# Output of a DFT surrogate for known or invented materials (not calculations)

When Ag7Cu3Be14Y7Cs2O32 (P3121) is calculated with ML-r2SCAN+U, the energy of formation is -2.53 eV/atom. When barium palladium oxide (Ba7Pd6O21) (P63/mmc) is calculated with ML-r2SCAN+rVV10, the energy of formation is -1.68 eV/atom. We ran ML-r2SCAN on SnCrGa34Be4N40 (Pm) and found that its energy of formation is -0.60 eV/atom. We ran ML-r2SCAN+U on AlLu3Sb2O9 (C2/m) and found that its energy of formation is -3.00 eV/atom.